BaMg2PdIn (I4mm) | ML-r2SCAN meta-GGA | reflectance at the local minimum of the reflection spectrum: 48.7 %
Ga2Rh7Ba3 (R-3m, no. 166) | ML-r2SCAN meta-GGA | ε_2^inter(0.5 eV): 67
Tl4Sc3Cs3GeCl18 (P312, no. 149) | ML-r²SCAN+rVV10 | atomization energy per atom: 3.75 eV/atom
Nb2AuRuSn2 (I-42d) | ML-r2SCAN meta-GGA | phonon free energy at 200 K: 3.6 meV atom⁻¹
Cu3Co6AlSc12Mg2 (P4mm, no. 99) | ML-r2SCAN meta-GGA | binding energy per atom relative to free atoms (SOC included): 4.20 eV/atom
Bi3Al2Au4 (P-43m, no. 215) | ML-r2SCAN meta-GGA | energy of the lowest plasmon mode: 11.6 eV
Au2U2Li2O23F6 (P1, no. 1) | ML-r²SCAN shifted to the HSE06 gap | maximum theoretical PV efficiency for a 0.5-micrometer-thick absorber (direct absorption only): 1.4 %
La3CaGe2 (Pmc21, no. 26) | ML-r2SCAN meta-GGA | net spin moment: 0.310 μ_B/atom
VTi3C4 (R-3m, no. 166) | ML-r2SCAN meta-GGA | formation energy with SOC: -0.87 eV/atom
BaRh2Si2 (Fddd) | ML-r2SCAN meta-GGA | lowest principal unscreened plasma frequency: 2.28 eV
Sr3PbMn4O10 (Pmn21) | ML-r²SCAN+U | zero-point energy: 55.2 meV atom⁻¹
Pt9RuCu2Ta2 (P1, no. 1) | ML-r2SCAN meta-GGA | atomization energy per atom: 6.27 eV/atom